About these data: all values are estimated by a machine-learned model of the named method and are neither calculated nor measured. Some random noise has been added.

If ML-predicted DFT (r2SCAN) is used for an interface between Ca5Ge3 and Si(110) containing an interstitial fluorine atom (remark: an idealized interface), the resulting bulk-to-interface segregation energy is -4.0 eV.
Our ML-predicted DFT (r2SCAN) estimate of the interfacial segregation energy for an extra palladium atom between lattice sites at the SiGe(100) face beneath a layer of Ni2Si (remark: an idealized interface) is -2.1 eV.
If you need the work of separation after relaxation for Cu(001) on NbC(110) with 1.3e15 atoms/cm² of fluorine trapped beneath the film (remark: this method has passed no lab check, and failed one on pairs that react), ML-predicted r2SCAN+rVV10 gives about 1.4 J/m².
According to ML-predicted DFT (r2SCAN), the dopant segregation energy for magnesium on the Si sublattice at the Si(100) face beneath a layer of a-SnO2 (remark: an idealized interface; a learned potential made the glass) equals -4.1 eV.
